Estimates from a network trained on simulations for known or invented materials (not simulated directly)

ML-r²SCAN+rVV10 run on WSi2N4 monolayer/copper(100) finished: work of adhesion W_adh for rigid separation = 0.48 J/m^2
ML-r²SCAN+rVV10 run on zirconium triselenide monolayer/tantalum disulfide finished: work of adhesion W_adh for rigid separation = 0.32 J/m^2
ML-r²SCAN+rVV10 run on bismuth selenide monolayer/lead(100) finished: work of adhesion W_adh for rigid separation = 0.41 J/m^2
ML-r²SCAN+rVV10 run on h-BN monolayer/titanium ditelluride finished: work of adhesion W_adh for rigid separation = 0.25 J/m^2